Estimates from a network trained on simulations for known or invented materials (not first-principles results).

ML-HSE gives Mn6N (C2/m) an estimated band gap of 0.00 eV.
ML-HSE gives Mg9O2Se5S2 (Pmn2_1) an estimated band gap of 3.49 eV.
ML-HSE predicts that NiTl2La3Ra3Te6O4 (I4/mmm) has an estimated band gap of 0.25 eV.
ML-HSE predicts that HfPd2Se6 (C2/m) has an estimated band gap of 0.05 eV.
ML-HSE gives Ga5TiAs4 (R3m) an estimated band gap of 0.05 eV.
ML-HSEsol predicts that Ni2GeSe3 (Imm2) has an estimated band gap of 0.00 eV.
ML-G0W0 with spin-orbit coupling predicts that Cs4Te3S3 (P21) has an estimated band gap of 2.15 eV.
ML-HSE gives C6H4Br2N2O (C2/c) an estimated band gap of 3.88 eV.
ML-HSE gives SnAgLaS3 (Pnma) an estimated band gap of 1.92 eV.
ML-HSE gives Zr4GeSiC2 (P-6m2) an estimated band gap of 0.00 eV.
ML-HSE gives AuMgK2As (P6_3/mmc) an estimated band gap of 0.77 eV.
ML-HSE gives BiYI2F4 (C2) an estimated band gap of 3.40 eV.
ML-HSE gives Ca3Sc3Mn2Os4O18 (P63/mmc) an estimated band gap of 1.36 eV.
ML-G0W0 with spin-orbit coupling gives Ga2SrO4 (Pnma) an estimated band gap of 5.26 eV.
ML-HSE gives VCo3S8 (C2/m) an estimated band gap of 0.00 eV.
ML-HSE predicts that S2Ti3O10 (Cm) has an estimated band gap of 3.12 eV.